Output of a DFT surrogate for known or invented materials.

With ML-r2SCAN+rVV10 with HSE06 band edges, we obtain for a Cu$_{2}$GeTe$_{3}$(101)/Ge(111) Schottky contact (remark: this method failed a lab check) a barrier height Φ$_{Bn}$ of 0.69 eV.

Calculations on I4/mmm In(101) on P-1 HfZrO4(110) [baddeleyite (110)], fit 2 with ML-r2SCAN+rVV10 with HSE06 band edges (remark: this method failed a lab check) yield a barrier height Φ$_{Bn}$ of 1.57 eV.

Calculations on a NbRu(101)/AgCl(110) Schottky contact with ML-r2SCAN+rVV10 with HSE06 band edges (remark: this method failed a lab check) yield a barrier height Φ$_{Bn}$ of 0.41 eV.

With ML-r2SCAN+rVV10 with HSE06 band edges, we obtain for a TmIn$_{3}$(100)/Si$_{2}$N$_{2}$O(010) Schottky contact (remark: this method failed a lab check; 4f levels left out) a barrier height Φ$_{Bn}$ of 3.58 eV.